Estimated by a model fitted to DFT

formula & method & remark & interfacial work of separation [J m-2] \\
\hline
I4/m Ba2CaWO6(001) on F-43m ZnSe(110) & ML-predicted r²SCAN+rVV10 & - & 0.7 \\
HoNiSb(110)/tetragonal ZrO$_2$(100) stack & ML-predicted r²SCAN+rVV10 & - & 1.4 \\
BAs(110)/AlTaO$_4$(010) stack & ML-predicted r²SCAN+rVV10 & - & 0.5 \\
Pm-3m ThTe(110) on Fm-3m Rb2S(111) & ML-predicted r²SCAN+rVV10 & this method failed a lab check: work of separation & 0.4 \\
HfH$_2$(101)/MgSiN$_2$(010) stack & ML-predicted r²SCAN+rVV10 & this method failed a lab check: work of separation & 1.5 \\
Fm-3m Co2MnSi(111) on Fm-3m BaF2(111) & ML-predicted r²SCAN+rVV10 & this method failed a lab check: work of separation & 0.7 \\
I4/mmm MoSi2(001) on I4/mmm In(001) & ML-predicted r²SCAN+rVV10 & - & 1.7 \\
W(110) deposited on Si-terminated Mo$_5$Si$_3$(110) (W5Si3 structure) & ML-predicted r²SCAN+rVV10 & this method has passed no lab check, and failed one on pairs that react & 4.3 \\
InTe(111)/Ba$_2$Bi$_2$O$_5$(10$\bar{1}$) stack & ML-predicted r²SCAN+rVV10 & this method failed a lab check: work of separation & 0.4 \\
YbSi$_2$(11$\bar{2}$0)/Ni$_3$Sn$_4$(20$\bar{1}$) stack & ML-predicted r²SCAN+rVV10 & - & 2.1 \\
ScS(100)/SrMoO$_4$(001) stack & ML-predicted r²SCAN+rVV10 & this method failed a lab check: work of separation & 1.3 \\
Ti$_5$Si$_3$(10$\bar{1}$1)/MnTe(0001) stack & ML-predicted r²SCAN+rVV10 & this method failed a lab check: work of separation & 1.7 \\
P6/mmm NbAu2(10-10) on Fm-3m LaMg3(111) & ML-predicted r²SCAN+rVV10 & - & 3.4 \\
Pm-3m TmIn3(100) on I41md NbAs(001) & ML-predicted r²SCAN+rVV10 & - & 3.1 \\
rhombohedral Al$_2$O$_3$(0001)/K$_3$As(0001) stack & ML-predicted r²SCAN+rVV10 & - & 1.2 \\
HfW$_2$(111)/LuMg(110) stack & ML-predicted r²SCAN+rVV10 & - & 3.8 \\
P6/mmm CoSn(10-10) on Pm-3m ThRh3(100) & ML-predicted r²SCAN+rVV10 & - & 3.9 \\
SnSe(100) (Pnma)/Y$_2$SiO$_5$(11$\bar{1}$) stack & ML-predicted r²SCAN+rVV10 & - & 0.7 \\
LiTl(111)/AlB$_2$(10$\bar{1}$1) stack & ML-predicted r²SCAN+rVV10 & - & 1.5 \\
Pm-3m NbRh3(110) on Pm-3m MgPd(110) & ML-predicted r²SCAN+rVV10 & - & 3.3 \\
Ta$_2$Ni(110)/ZnGa$_2$O$_4$(100) stack & ML-predicted r²SCAN+rVV10 & this method failed a lab check: work of separation & 4.1 \\
IrO$_2$(101)/Nb$_3$Se$_4$(11$\bar{2}$0) stack & ML-predicted r²SCAN+rVV10 & - & 1.5 \\
ScAl$_3$(110)/Co$_2$B(101) stack & ML-predicted r²SCAN+rVV10 & - & 3.8 \\
V$_3$Si(100)/Rh(111) stack & ML-predicted r²SCAN+rVV10 & - & 5.6 \\